Estimates for ideal, clean interfaces

According to ML-predicted r2SCAN+rVV10, AgMg(110) on Li-ended LiAlO2(101) (γ-LiAlO2 structure) (remark: this method failed a lab check: a work of adhesion's change between two substrates) has an ideal work of separation (W_sep) of 0.73 J m-2.
At the ML-predicted r2SCAN+rVV10 level, Al(100) grown on Rb₂Se(111) (remark: this method failed a lab check: work of separation) shows a separation work of 0.26 J m-2.
According to ML-predicted r2SCAN+rVV10, Ti₃SiC₂(0001) grown on CoB(001) has a separation work of 6.1 J m-2.
At the ML-predicted r2SCAN+rVV10 level, CuS₂(110) grown on Nb₂GaC(0001) shows a separation work of 4.68 J m-2.
At the ML-predicted r2SCAN+rVV10 level, Pd₃S(001) grown on ZnSnF₆(01-12) (remark: this method failed a lab check: work of separation) shows a separation work of 0.54 J m-2.
At the ML-predicted r2SCAN+rVV10 level, P63/mmc WSe2(0001) on P-4m2 AlInP2(100) [zincblende (110)] shows a separation work of 0.29 J m-2.
According to ML-predicted r2SCAN+rVV10, TaSb₂(20-1) grown on Cs₂HgO₂(110) (remark: this method failed a lab check: work of separation) has a separation work of 0.42 J m-2.
At the ML-predicted r2SCAN+rVV10 level, Be(0001) on ZrN(110) (rock salt structure) (remark: this method has passed no lab check, and failed one on pairs that react) shows an ideal work of separation (W_sep) of 2.73 J m-2.
At the ML-predicted r2SCAN+rVV10 level, hexagonal Co(10-10) grown on CaPtF₆(01-12) (remark: this method failed a lab check: work of separation) shows a separation work of 1.09 J m-2.
At the ML-predicted r2SCAN+rVV10 level, FeNi₃(111) grown on trigonal GeO₂(10-11) (remark: this method failed a lab check: work of separation) shows a separation work of 1.9 J m-2.
According to ML-predicted r2SCAN+rVV10, LaRu₂(111) grown on Cr₃C₂(001) has a separation work of 3.04 J m-2.
According to ML-predicted r2SCAN+rVV10, MnGa(001) grown on RbHoS₂(0001) (remark: this method failed a lab check: work of separation) has a separation work of 0.25 J m-2.
According to ML-predicted r2SCAN+rVV10, Pb(001) on HfSi(210) (FeB structure) (remark: this method has passed no lab check, and failed one on pairs that react) has an ideal work of separation (W_sep) of 1.28 J m-2.
According to ML-predicted r2SCAN+rVV10, Os(0001) on MoSi2(001) (molybdenum disilicide structure) (remark: this method has passed no lab check, and failed one on pairs that react) has an ideal work of separation (W_sep) of 4.74 J m-2.
According to ML-predicted r2SCAN+rVV10, PtGe(101) grown on Sb₂Te₂Se(0001) (remark: this method failed a lab check: work of separation) has a separation work of 0.77 J m-2.
According to ML-predicted r2SCAN+rVV10, Hf₅Al₃N(10-11) grown on InS(010) (remark: this method failed a lab check: work of separation) has a separation work of 2.64 J m-2.
At the ML-predicted r2SCAN+rVV10 level, TiGa₃(001) grown on ZrNi₃(10-11) shows a separation work of 4.35 J m-2.
According to ML-predicted r2SCAN+rVV10, WC(10-10) grown on orthorhombic SrZrO₃(010) (remark: this method failed a lab check: work of separation) has a separation work of 1.5 J m-2.
At the ML-predicted r2SCAN+rVV10 level, a Bi(0001) coating on TiO₂(110) (rutile structure) (remark: this method failed a lab check: a work of adhesion's change between two substrates) shows an ideal work of separation (W_sep) of 0.5 J m-2.
According to ML-predicted r2SCAN+rVV10, SrF₂(111) grown on K₂S₃(110) has a separation work of 0.26 J m-2.
At the ML-predicted r2SCAN+rVV10 level, TiN(100) grown on SrCN₂(01-12) (remark: this method failed a lab check: work of separation) shows a separation work of 0.73 J m-2.
According to ML-predicted r2SCAN+rVV10, W₅Si₃(110) grown on CdSnAs₂(110) (remark: this method failed a lab check: work of separation) has a separation work of 2.32 J m-2.
According to ML-predicted r2SCAN+rVV10, P63/mmc AlTi4N3(0001) on Cmcm InVO4(011) (remark: this method failed a lab check: work of separation) has a separation work of 3.84 J m-2.
According to ML-predicted r2SCAN+rVV10, RbLuSe₂(0001) grown on AlAs(111)B has a separation work of 0.61 J m-2.